formula; space group; system; method; remark; result
Sc18As6P9Se2S; Pmmm; -; ML-r2SCAN meta-GGA; -; stiffness coefficient c44 67.2 GPa
hexagonal LiAl2(OH)6Cl; -; -; ML-r²SCAN+rVV10; -; density-of-states mass m_d* for holes 9.6 m₀
Sn2S3; Pnma; sulfur-site nitrogen; ML-HSE06 hybrid DFT; further charges may be stable; (0/+) CTL below the CBM 1.08 eV
BiFeNbO5; P-1; -; ML-r²SCAN+U; -; predicted direct-gap volume deformation potential a_V 2.42 eV
Pd2TiAl; P4/mmm; -; ML-r2SCAN meta-GGA; -; maximum ρλ over the transport axes 12.9 ×10⁻¹⁶ Ω m²
La2Cr2C3; C2/m; -; ML-r2SCAN meta-GGA; -; stiffness coefficient c33 213 GPa
MgPtI6; P-31c; at T = 300 K; ML-r²SCAN+rVV10; -; volumetric specific heat at constant volume 1.12 MJ/(m³ K)
Ag2MgGeSe4(1 1 0) surface; I-42m; from the bulk band edges; ML-r2SCAN meta-GGA; -; electron affinity 5.21 eV